# Approximate values from a learned model for real and hypothetical materials (not simulated directly)

ML-r²SCAN predicts that a-ZrO2 with a RuV metal gate (remark: a learned potential made the glass; this method failed a lab check) has an effective work function of 4.14 eV.
ML-r²SCAN gives a-ZrO2 with a Hf3Mn metal gate (remark: a learned potential made the glass; this method failed a lab check) an effective work function of 3.70 eV.
ML-r²SCAN predicts that a-HfO2 with a PbPt metal gate (remark: a learned potential made the glass; this method failed a lab check) has an effective work function of 4.27 eV.
ML-r²SCAN predicts that ZrSr on amorphous SiO2 (remark: a learned potential made the glass; this method failed a lab check) has an effective work function of 2.88 eV.
ML-r²SCAN predicts that Cd3Mo on amorphous HfO2 (remark: a learned potential made the glass; this method failed a lab check) has an effective work function of 3.81 eV.
ML-r²SCAN gives a-HfO2 with a V3Cu metal gate (remark: a learned potential made the glass; this method failed a lab check) an effective work function of 3.82 eV.
ML-r²SCAN gives a-ZrO2 with a largely disordered PbPt metal gate, interfacial oxygen 7 nm⁻² (remark: a learned potential made the glass; this method failed a lab check) an effective work function of 5.39 eV.
ML-r²SCAN predicts that a-SiO2 with a largely disordered LaNi metal gate (remark: a learned potential made the glass; this method failed a lab check) has an effective work function of 2.97 eV.
ML-r²SCAN predicts that Ag3Mg on amorphous SiO2 (remark: a learned potential made the glass; this method failed a lab check) has an effective work function of 3.63 eV.
ML-r²SCAN predicts that a-SiO2 with a crystalline WN metal gate (remark: a learned potential made the glass; this method failed a lab check) has an effective work function of 4.36 eV.
ML-r²SCAN predicts that a-HfO2 with a largely disordered Ni3Hf metal gate, interfacial oxygen 2 nm⁻² (remark: a learned potential made the glass; this method failed a lab check) has an effective work function of 3.96 eV.
ML-r²SCAN predicts that a-HfO2 with a Tl3Mg metal gate (remark: a learned potential made the glass; this method failed a lab check) has an effective work function of 3.51 eV.